Q: What does ML-r2SCAN give for Y3Cu5Ir3Rh4 in P4/nmm?
A: The formation energy is -0.41 eV/atom.

Task: estimate the ML-r2SCAN result for La2Ti4O11 in P321.
Answer: mean lattice thermal conductivity with one isotope of each element at 300 K by the Boltzmann equation in r2SCAN 1.87 W/(m K)

Q: What does ML-HSE06 give for Mg4Ni2GeO8 in I4/mmm?
A: The electronic permittivity is 3.47.

Task: estimate the ML-r2SCAN result for MgGePb3Se6 in P1.
Answer: electronic permittivity 9.0

Q: What does ML-r2SCAN+rVV10 with HSE06 band edges give for the Ce(La) defect in LaMg3Bi3 in R-3 (at the defect's most favorable μ limit) (remark: further charges may be stable)?
A: The formation energy with Fermi level in mid gap is 0.12 eV.

Q: What does ML-r2SCAN+rVV10 give for a (010)-oriented Mg3Al2N4 surface in C2/c?
A: The ionization potential is 4.29 eV.

Q: What does ML-r2SCAN give for the (100) surface of Ba3BBi3 in Pnma (from the bulk band edges)?
A: The ionization potential is 3.27 eV.

Task: estimate the ML-r2SCAN, quasi-harmonic to first order result for ZrTaC2 in P-3m1.
Answer: mean linear thermal expansion at 300 K by r2SCAN 5.9 10⁻⁶/K

Task: estimate the ML-r2SCAN+rVV10 with HSE06 band edges result for the interface between Al3Sc(111) and Y2SiO5(−111).
Answer: electron barrier 2.32 eV

Q: What does ML-r2SCAN give for the ZrO2–crystalline MgNb interface (remark: a learned potential made the glass; this method failed a lab check)?
A: The effective work function is 3.52 eV.

Q: What does ML-HSE06 give for TlAuSe2 in R-3m?
A: The predicted band gap is 0.27 eV.

Q: What does ML-r2SCAN+rVV10 give for the interface between Ir(111) and YAlO3(001) (remark: this method failed a lab check)?
A: The work of separation is 1.62 J/m².

Q: What does an ML model of a dielectric-dependent hybrid + SOC give for the La0.5Bi0.5ScO3–PbZr0.5Hf0.5O3 heterointerface, coherently strained to (001)-oriented SrTiO3 (remark: this method failed a lab check)?
A: The electron barrier from the first layer into the second is -0.77 eV.

Q: What does ML-r2SCAN+rVV10 give for the interface between Sb(0001) and Ti-terminated Ti2AlN(0001) (remark: this method failed a lab check)?
A: The work of separation is 2.17 J/m².

Task: estimate the ML-r2SCAN result for the Al2O3–NbZr interface, with 4.5 O/nm² at the interface (remark: a learned potential made the glass; this method failed a lab check).
Answer: effective work function 3.75 eV

Q: What does ML-r2SCAN give for a ScNiSi contact on ZnSe(001)?
A: The interface energy is -0.09 J/m².

Q: What does ML-r2SCAN give for amorphous Ni29Co31Ti28B12 (remark: a learned potential made the glass)?
A: The density is 7.26 g/cm³.

Task: estimate the ML-r2SCAN+rVV10 result for the neutral V(Te) defect in Au3GeTe4 in I-42m (tellurium-rich environment).
Answer: formation energy 1.11 eV

Task: estimate the ML-r2SCAN+rVV10 with HSE06 band edges result for Zr(0001) [P6_3/mmc]/LiOH(001) [P4/nmm] (remark: this method failed a lab check).
Answer: electron barrier 1.14 eV

Task: estimate the ML-r2SCAN result for YGe2BHSe6O in P2_1.
Answer: formation energy -0.93 eV/atom

Task: estimate the ML-r2SCAN+rVV10 with HSE06 band edges result for CoAl(110) on Ti-ended PbTiO3(100) (tetragonal perovskite structure).
Answer: electron barrier 0.62 eV

Task: estimate the ML-r2SCAN+rVV10 result for a-Sn0.57Zr0.24La0.19OxNy (N/(N+O) = 0.12) (remark: a learned potential made the glass).
Answer: formation energy -2.41 eV/atom

Q: What does ML-r2SCAN give for C2H6N8O3Pb in P21/c?
A: The electronic permittivity by r2SCAN is 3.22.

Q: What does ML-r2SCAN+rVV10 give for Pm-3m Cu3Au(100) on Fm-3m HfO2(110) (remark: this method failed a lab check)?
A: The work of separation is 1.60 J/m².